# A fitted model's guesses for possibly hypothetical materials

Compound, Symmetry, Method, Largest spin moment within a sphere [μB]
ScPuO3, Pnma, ML-r2SCAN+U, 4.4